# Learned estimates of DFT results

We ran ML-r2SCAN on tetragonal RbTlMgF₄ in I4mm, #107 and found that its effective mass of holes is 1.91 m_e.
When Ir5Ge4 in I4/mmm is calculated with ML-r2SCAN, the bulk modulus is 210 GPa.
We ran ML-r2SCAN on Ni12AlAs3 in P4/mmm and found that its bulk resistivity at room temperature is 34.3 μΩ·cm.
When the ZnCdSe (62.5% Zn)/Hg₀.₆₈₇₅Cd₀.₁₈₇₅Mg₀.₁₂₅S₀.₈₇₅Se₀.₁₂₅ heterojunction grown on InP(001) is calculated with ML-HSE06+SOC (remark: this method failed a lab check), the conduction-band edge of Hg₀.₆₈₇₅Cd₀.₁₈₇₅Mg₀.₁₂₅S₀.₈₇₅Se₀.₁₂₅ above that of Zn₀.₆₂₅Cd₀.₃₇₅Se is -0.93 eV.
When the (001) surface of monoclinic NaMoO(PO₄) in C2/c, #15 (from the bulk band edges) is calculated with ML-r2SCAN+U, the ionisation energy is 5.12 eV.
We ran ML-r2SCAN+rVV10 with HSE06 band edges on the Pd₂B (101) (Pnnm)/HfO₂ (100) (Pca2₁) contact (remark: this method failed a lab check) and found that its barrier height Φ_Bn is 2.05 eV.
When the InGaAs₂/Si₀.₉Al₀.₁O₁.₉₅ interface is calculated with ML-r2SCAN with hybrid band edges (remark: a learned potential made the glass; this method failed a lab check), the conduction-band edge of Si₀.₉Al₀.₁O₁.₉₅ above that of InGaAs₂ is 4.66 eV.
We ran ML-r2SCAN and r2SCAN+rVV10 on rhombohedral ordered Mg₀.₂Cd₀.₈Te in R3m, #160 and found that its static relative permittivity is 9.6.